Ga86Ge14 amorphous alloy (at.%) | an ML model of a learned potential | density: 4.75 g/cm³
a-Si0.88Ti0.12O1.286N0.476 | an ML model of a learned potential | density: 2.59 g/cm³
a-Si0.59Sr0.41O0.897N0.462 | an ML model of a learned potential | density: 3.54 g/cm³
a-As5Sb22S73 (at.%) | an ML model of a learned potential | density: 3.34 g/cm³